Estimates for ideal, clean interfaces

## orthorhombic titanium digermanide (111)/zircon-type calcium chromate (101) stack
ML-estimated r²SCAN+rVV10 results
remark: this method failed a lab check: work of separation
work of separation: 0.55 J/m²

## β-DyH<sub>2</sub> (111)/hexagonal gallium nitride (0001)B stack
ML-estimated r²SCAN+rVV10 results
remark: this method failed a lab check: work of separation
work of separation: 2.47 J/m²

## tetragonal molybdenum monoboride (001)/tetragonal molybdenum disilicide (101) stack
ML-estimated r²SCAN+rVV10 results
work of separation: 3.62 J/m²

## TiAl3-type NbGa<sub>3</sub> (112)/rhombohedral SrSn<sub>2</sub>As<sub>2</sub> (0001) stack
ML-estimated r²SCAN+rVV10 results
work of separation: 1.17 J/m²

## hexagonal close-packed osmium (10-11)/hexagonal YGa<sub>2</sub> (10-11) stack
ML-estimated r²SCAN+rVV10 results
work of separation: 3.95 J/m²

## Fm-3m SrO(100) on Pm-3m Sr3BiN(110)
ML-estimated r²SCAN+rVV10 results
work of separation: 0.58 J/m²

## lanthanum gallate (010) (orthorhombic perovskite structure)–cobalt aluminide (110) interface
ML-estimated r²SCAN+rVV10 results
remark: this method failed a lab check: a work of adhesion's change between two substrates
work of separation: 2.34 J/m²

## P-3m1 Ta2C(01-11) on Cmcm Hf3AlN(010)
ML-estimated r²SCAN+rVV10 results
work of separation: 4.01 J/m²

## orthorhombic Ba<sub>2</sub>ZnAs<sub>2</sub> (010)/B1 cadmium oxide (100) stack
ML-estimated r²SCAN+rVV10 results
work of separation: 0.81 J/m²

## orthorhombic V<sub>6</sub>Si<sub>5</sub> (110)/cubic lead telluride (100) stack
ML-estimated r²SCAN+rVV10 results
remark: this method failed a lab check: work of separation
work of separation: 1.35 J/m²

## I41/amd ScPO4(100) on Ibam Ba2ZnSb2(110)
ML-estimated r²SCAN+rVV10 results
work of separation: 0.51 J/m²

## hexagonal strontium (10-10)/tetragonal copper gallium telluride (110) stack
ML-estimated r²SCAN+rVV10 results
remark: this method failed a lab check: work of separation
work of separation: 1.46 J/m²

## hexagonal chromium antimonide (10-10)/cubic lithium telluride (110) stack
ML-estimated r²SCAN+rVV10 results
remark: this method failed a lab check: work of separation
work of separation: 0.4 J/m²

## orthorhombic Sr<sub>2</sub>SnS<sub>4</sub> (100)/cubic copper(I) chloride (110) stack
ML-estimated r²SCAN+rVV10 results
work of separation: 0.57 J/m²

## Cmcm SnSe(010) on Pnnm CaCl2(100)
ML-estimated r²SCAN+rVV10 results
work of separation: 0.19 J/m²

## β-Ta<sub>2</sub>N (10-10)/hexagonal PtSn (10-10) stack
ML-estimated r²SCAN+rVV10 results
work of separation: 2.64 J/m²

## cubic LaPt<sub>2</sub> (111)/hexagonal tungsten diselenide (0001) stack
ML-estimated r²SCAN+rVV10 results
remark: this method failed a lab check: work of separation
work of separation: 1.2 J/m²

## ζ-Fe2N-type ditungsten carbide (010)/rhombohedral indium monoselenide (0001) stack
ML-estimated r²SCAN+rVV10 results
remark: this method failed a lab check: work of separation
work of separation: 1.52 J/m²

## Zr-terminated calcium zirconate (010) (orthorhombic perovskite structure)–rhodium (111) interface
ML-estimated r²SCAN+rVV10 results
remark: this method failed a lab check: a work of adhesion's change between two substrates
work of separation: 1.7 J/m²

## P42/mnm MoO2(101) on R-3 CaMgC2O6(10-11)
ML-estimated r²SCAN+rVV10 results
remark: this method failed a lab check: work of separation
work of separation: 1.09 J/m²

## Fd-3m PrMg2(110) on Fm-3m PbS(100)
ML-estimated r²SCAN+rVV10 results
remark: this method failed a lab check: work of separation
work of separation: 1.78 J/m²

## 3C-Ag (111)/tetragonal CZTSe (100) stack
ML-estimated r²SCAN+rVV10 results
remark: this method failed a lab check: work of separation
work of separation: 1.09 J/m²

## MgCu2-type ScNi<sub>2</sub> (100)/face-centered cubic rhodium (110) stack
ML-estimated r²SCAN+rVV10 results
work of separation: 4.76 J/m²

## tetragonal dititanium nitride (110)/orthorhombic Ca<sub>3</sub>SiO (100) stack
ML-estimated r²SCAN+rVV10 results
remark: this method failed a lab check: work of separation
work of separation: 1.96 J/m²